Estimates, from a fitted model

# ML-estimated κ_L [W/(m K)]; ML-estimated fusion temperature [kelvin]; ML-estimated formation enthalpy [eV/atom]
OsP3: 26.5 1900 -0.58
SrSb2Co2: 3.21 1300 -0.46
Ce2Mo3Se3S6: 3.62 1500 -1.31
Ta0.2025S0.6075CoSb: 3.71 1400 -0.42
CaV0.05Ti0.95O3 [Pnma, No. 62]: 3.40 2200 -3.43
Al2TlAu7: 0.77 1000 -0.24
Yb0.9212Ca0.0188Fe4Sb12.07 [Im-3, No. 204]: 1.23 1100 -0.19
LiCu2O: 3.43 1200 -0.89